Machine-learning estimates for materials that may not exist (not calculations).

ML-r²SCAN run on BaMgSn3 (I-4m2), neutral Sn vacancy, Sn-rich finished: defect formation energy = 0.2 eV
ML-r2SCAN+U run on Cr2Te4O11 (P21), neutral O vacancy, O-rich finished: defect formation energy = 2.8 eV
ML-r²SCAN run on CuC6 (Pm-3m), neutral Cu vacancy, Cu-rich finished: defect formation energy = 0.4 eV
ML-r²SCAN run on LaCoMoN (P4/nmm), neutral La vacancy, La-rich finished: defect formation energy = 3.5 eV
ML-r²SCAN run on sodalite-type Mg4P6N12S, neutral P vacancy, P-rich finished: defect formation energy = 9.4 eV
ML-r2SCAN+U run on Na3MoO4 (P2/c), neutral Mo vacancy, Mo-rich finished: defect formation energy = 4.3 eV
ML-r2SCAN+rVV10 run on Ba2Ag2Y3 (Cmcm), neutral Y vacancy, Y-rich finished: defect formation energy = 1.4 eV
ML-r²SCAN run on Pt2GaSb (P-6m2), neutral Sb vacancy, Sb-rich finished: defect formation energy = 2.1 eV